Surrogate-model predictions

Na_Zr–Fe_Hf in Hf1 O4 Zr1 (Pc) (alloy in an ordered configuration) was studied in ML-hybrid DFT (HSE06) (remark: shallow levels aren't counted), where its (+2/+1) level relative to the valence band maximum equals 0.44 eV.